Machine-learning estimates for materials that may not exist

Dy2Ga3Cu12Ag2Sn5 in P4mm was studied in ML-DFT (r2SCAN), where its absorptive part of the interband relative permittivity at 0.75 eV equals 57.